These calculated values have been blurred a little, so none is exact.

The predicted change in electron barrier height (ΔΦB,n) for the carbon dopant replacing silicon at site 1 of plane 1, next to 3 Ti, 2 Ge and 1 Si atoms, at the interface between Si0.5Ge0.5 and amorphous Ti0.50(Si,Ge)0.50 (sample 2), using approximate r2SCAN (VASP, relaxed), is about 0.09 eV.
The approximate r2SCAN (Ansatz, unrelaxed) functional places the change in electron barrier height (ΔΦB,n) for B-doped a-Zr0.50Si0.50/Si contact sample 3 (dopant on Si site 2, layer 1, coordination: 1 Zr + 3 Si) at 0.16 eV.
This section concerns the B-doped a-Ti0.50Si0.50/Si contact (sample 10, dopant on Si site 2 in plane 2, with 4 Si neighbors), whose change in electron barrier height (ΔΦB,n) in approximate r2SCAN (VASP, relaxed) is about 0.26 eV.
The table lists the approximate r2SCAN (VASP, relaxed, spin orbit: False) change in electron barrier height (ΔΦB,n) for Sb-doped a-Ti0.50Si0.50/Si contact sample 8 (dopant on Si site 4, layer 1, coordination: 2 Ti + 2 Si) as about -0.3 eV.
For reference, the approximate HSE06 with spin–orbit coupling change in electron barrier height (ΔΦB,n) for the Si0.5Ge0.5/amorphous Ti0.33(Si,Ge)0.67 interface (sample 4) with Sn in place of Si at site 2 of layer 3 (neighboring atoms: 1 Ge and 3 Si) is 0.1 eV.
The approximate HSE06 with spin–orbit coupling data give the change in electron barrier height (ΔΦB,n) for the P-for-Si substitution at plane 4, site 8 (4-fold coordinated by Si) in wide sample 1 of the a-Ti0.50Si0.50-on-Si contact as -0.2 eV.
Approximate HSE06 (VASP, unrelaxed, k points: 2) puts the change in electron barrier height (ΔΦB,n) for the Ge-site Al impurity in the a-Ti0.62(Si,Ge)0.38 contact layer on Si0.5Ge0.5 (sample 4, site 6, coordination shell: 7 Ti, 2 Si) at about -0.1 eV.
Entry for P substituting for Ge in plane 3 of the Si0.5Ge0.5/amorphous Ti0.50(Si,Ge)0.50 interface (site 4, coordinated by 4 Si, sample 2): approximate HSE06 with spin–orbit coupling change in electron barrier height (ΔΦB,n) = -0.3 eV.
For the change in electron barrier height (ΔΦB,n) for S_Si in the film at the a-Ti0.50Si0.50/Si interface (wide sample 8, site 2, coordination: 5 Ti, 1 Si), the approximate r2SCAN (VASP, relaxed) value is about 0.00 eV.
Approximate r2SCAN (VASP, unrelaxed, k points: 2) change in electron barrier height (ΔΦB,n) for As-doped a-Mo0.33Si0.67/Si contact sample 1 (dopant on Si site 2, layer 1, coordination: 2 Mo + 3 Si): 0.14 eV.
According to approximate r2SCAN (VASP, relaxed, spin orbit: False), the change in electron barrier height (ΔΦB,n) for the In-doped a-Mo0.33Si0.67/Si contact (sample 4, dopant on Si site 1 in plane 4, with 4 Si neighbors) equals 0.30 eV.
Turning to wide sample 3 of the Si0.5Ge0.5/amorphous Ti0.50(Si,Ge)0.50 junction with Ge replaced by Ga at site 7 of atomic plane 1 (neighbour shell of 3 Ti, 2 Ge and 1 Si), the approximate HSE06 with spin–orbit coupling change in electron barrier height (ΔΦB,n) amounts to 0.1 eV.
The approximate r2SCAN (VASP, relaxed, k points: 4) functional places the change in electron barrier height (ΔΦB,n) for the Ge-site Ga impurity in the a-Ti0.50(Si,Ge)0.50 contact layer on Si0.5Ge0.5 (sample 3, site 13, coordination shell: 8 Ti, 1 Si) at about 0.02 eV.
The change in electron barrier height (ΔΦB,n) that approximate r2SCAN (Ansatz, unrelaxed) assigns to the B-doped a-Ti0.50Si0.50/Si contact (sample 19, dopant on Si site 1 in plane 3, with 4 Si neighbors) is 0.34 eV.
[approximate r2SCAN (Ansatz, on VASP's structure)] The change in electron barrier height (ΔΦB,n) for the phosphorus dopant replacing silicon at site 4 of plane 2, next to 1 Ni, 2 Ge and 2 Si atoms, at the interface between Si0.5Ge0.5 and amorphous Ni0.50(Si,Ge)0.50 (sample 4) is about -0.19 eV.
